Estimated by a model fitted to DFT

1. tungstenite (tungsten(IV) sulfide) [P6<sub>3</sub>/mmc], fluorine–titanium defect pair (F<sub>i</sub>–Ti<sub>W</sub>): ML-estimated HSE06 (remark: shallow levels aren't counted) (-3/-2) triple acceptor level above the valence band 1.21 eV
2. rutile titanium(IV) oxide [P4<sub>2</sub>/mnm], vacancy-assisted diffusion of substitutional manganese on titanium sites, singly negative: ML-r2SCAN migration barrier 2.18 eV
3. rhombohedral yttrium oxide fluoride [R-3m], migration of the arsenic interstitial, singly negative: ML-HSE06 migration barrier 1.17 eV
4. InGaZnO4 [P2/m], Al on Ga's site next to Ta on Zn's site, an ordered alloy: ML-HSE06 binding energy for Al<sub>Ga</sub><sup>0</sup> + Ta<sub>Zn</sub><sup>+2</sup> → (Al<sub>Ga</sub>–Ta<sub>Zn</sub>)<sup>+2</sup> (positive = bound) 0.04 eV
5. 2H-tungsten(IV) selenide, titanium–niobium defect pair (Ti<sub>W</sub>–Nb<sub>W</sub>): ML-estimated HSE06 (remark: shallow levels aren't counted) (-3/-2) triple acceptor level above the valence band 1.17 eV
6. rutile tin(IV) oxide [P4<sub>2</sub>/mnm], vacancy-assisted diffusion of substitutional beryllium on tin sites, net charge -6: ML-predicted HSE06 migration barrier 1.88 eV
7. tetragonal strontium titanium oxide, silicon–magnesium defect pair (Si<sub>Sr</sub>–Mg<sub>Ti</sub>): surrogate HSE06 (remark: shallow levels aren't counted) (0/+2) transition level above the valence band 0.8 eV
8. HfSiO4 [I41/amd], Be on Hf's site next to Cl on O's site: surrogate HSE06 binding energy for Fermi level at the valence band maximum (positive = bound) 1.48 eV
9. beta-gallia, titanium–barium defect pair (Ti<sub>Ga</sub>–Ba<sub>Ga</sub>): ML-HSE06 (remark: shallow levels aren't counted) (0/+1) donor level above the valence band 0.93 eV
10. h-boron nitride [P6<sub>3</sub>/mmc], cobalt–strontium defect pair (Co<sub>i</sub>–Sr<sub>B</sub>): ML-predicted HSE06 binding energy for neutral pair from neutral constituents (positive = bound) 5 eV
11. zinc monoxide (ZnO), sodium–carbon defect pair (Na<sub>i</sub>–C<sub>i</sub>): ML-HSE06 binding energy for C<sub>i</sub><sup>+1</sup> + Na<sub>i</sub><sup>+1</sup> → (C<sub>i</sub>–Na<sub>i</sub>)<sup>+2</sup> (positive = bound) -0.27 eV
12. gallium mononitride (GaN), hafnium–calcium defect pair (Hf<sub>Ga</sub>–Ca<sub>Ga</sub>): surrogate HSE06 (remark: shallow levels aren't counted) (0/+1) donor level above the valence band 0.15 eV
13. beta-trisilicon tetranitride [P6<sub>3</sub>/m], germanium–arsenic defect pair (Ge<sub>Si</sub>–As<sub>N</sub>): ML-HSE06 binding energy for neutral pair from neutral constituents (positive = bound) 0.27 eV
14. cubic yttrium(III) oxide [Ia-3], yttrium–tungsten defect pair (Y<sub>i</sub>–W<sub>Y</sub>): ML-HSE06 binding energy for W<sub>Y</sub><sup>-1</sup> + Y<sub>i</sub><sup>+1</sup> → (W<sub>Y</sub>–Y<sub>i</sub>)<sup>0</sup> (positive = bound) 2.8 eV
15. cubic indium sesquioxide, magnesium–lutetium defect pair (Mg<sub>In</sub>–Lu<sub>In</sub>): estimated HSE06 binding energy for Lu<sub>In</sub><sup>0</sup> + Mg<sub>In</sub><sup>-1</sup> → (Lu<sub>In</sub>–Mg<sub>In</sub>)<sup>-1</sup> (positive = bound) 0.02 eV
16. aluminium nitride (AlN), iodine–iron defect pair (I<sub>N</sub>–Fe<sub>Al</sub>): ML-predicted HSE06 binding energy for Fe<sub>Al</sub><sup>-1</sup> + I<sub>N</sub><sup>+2</sup> → (Fe<sub>Al</sub>–I<sub>N</sub>)<sup>+1</sup> (positive = bound) 1.97 eV